# Predictions of a model fitted to DFT for materials that may not exist (not first-principles results)

With ML-r2SCAN shifted to the HSE06 gap, we obtain for NpBC$_4$O$_8$ (Cmcm) a birefringence at 589 nm of 0.216.
Calculations on K$_2$Al$_2$Ti$_3$O$_{10}$ (Fdd2) with ML-r2SCAN shifted to the HSE06 gap yield a birefringence at 589 nm of 0.065.
Calculations on K$_2$Sr$_5$Li$_3$As$_5$ (C2/m) with ML-r2SCAN+rVV10 shifted to the HSE06 gap yield a birefringence at 589 nm of 0.179.
With ML-r2SCAN+rVV10 shifted to the HSE06 gap, we obtain for KLiHfBr$_6$ (P-31c) a birefringence at 589 nm of 0.0087.
With ML-r2SCAN+rVV10 shifted to the HSE06 gap, we obtain for La$_6$Nb$_3$AtI$_2$Br$_{21}$ (P-1) a birefringence at 589 nm of 0.225.
With ML-r2SCAN+U shifted to the HSE06 gap, we obtain for BaCaTiF$_7$ (P2$_1$/c) a birefringence at 589 nm of 0.0186.
With ML-r2SCAN shifted to the HSE06 gap, we obtain for RbHTeOF4 (P21) a birefringence at 589 nm of 0.057.
Calculations on C$_{10}$H$_2$Ag$_4$O$_8$ (P2$_1$/c) with ML-r2SCAN shifted to the HSE06 gap + SOC yield a birefringence at 589 nm of 0.35.
With ML-r2SCAN shifted to the HSE06 gap, we obtain for SrBeOS (Cmcm) a birefringence at 589 nm of 0.075.
With ML-r2SCAN shifted to the HSE06 gap, we obtain for ZrTi$_2$O$_6$ (P1) a birefringence at 589 nm of 0.126.
With ML-r2SCAN shifted to the HSE06 gap, we obtain for Ba$_3$Rb$_2$La$_2$O$_5$S$_2$ (I4/mmm) a birefringence at 589 nm of 0.030.
With ML-r2SCAN+rVV10 shifted to the HSE06 gap, we obtain for ZnBiAlTeSe3 (P1) a birefringence at 589 nm of 0.51.